# Values estimated by a neural network for possibly hypothetical materials (not first-principles results)

Task: estimate the ML-r²SCAN+rVV10 with HSE06 band edges result for I on Te's site in Al2Te5 in C2/m (in the growth that favours it most) (remark: further charges may be stable).
Answer: defect formation enthalpy with the Fermi energy at midgap 1.0 eV